According to ML-r2SCAN, rhombohedral Rb2HfW3O12 (rubidium hafnium tungsten oxide) [No. 166] has an ε∞ (r2SCAN) of 4.63.
At the ML-r2SCAN level, a (110) slab of monoclinic AlHfVO6 (aluminum hafnium vanadium oxide) [No. 7] shows an ionization potential of 7.75 eV.
According to ML-r2SCAN, triclinic La3Ag3B18Sb7 [No. 2] (calculated at 300 K) has an isotopically pure κph of 4.6 W/(m K).
According to ML-r2SCAN+rVV10, an antifluorite Na2O(111)/orthorhombic LaOS(111) junction (remark: this method failed a lab check) has a work of interfacial separation of 0.89 J m-2.
At the ML-r2SCAN+rVV10 level, CuZn(110) on PtSi(011) (MnP structure) (remark: this method failed a lab check) shows a work of separation (WoS) of 2.43 J m-2.
According to ML-r2SCAN with HSE06's shift, amorphous Te85Ti15 oxide (remark: a learned potential made the glass; this method failed a lab check) has an estimated Tauc gap energy ET of 3.53 eV.
At the ML-RPBE level, hexagonal Ti-Mn-Sn compound Ti5MnSn3(10-10) surface [No. 193] shows a H adsorption energy (RPBE) of -0.88 eV.
According to an ML model of the study of a defect (r2SCAN+rVV10, against HSE06's band edges), H at an interstitial site in cubic Nb3Sb2Te5 [No. 217] (remark: further charges may be stable) has a formation energy of the defect with the Fermi level at mid-gap, under growth conditions that favour it of 1.51 eV.